Machine-learning estimates, not calculations

When tetragonal MoSi2(110) on anti-ThCr2Si2-type La2BiO2(103) is calculated with ML-r2SCAN+rVV10, the work of separation (WoS) is 1.55 J m-2.